Estimated by a model fitted to DFT

| crystal | theory | remark | work of separation [J/m²] |
|---|---|---|---|
| body-centered cubic W(110)/SiSe2(010) interface | ML-estimated r²SCAN+rVV10 | this method failed a lab check: work of separation | 2.15 |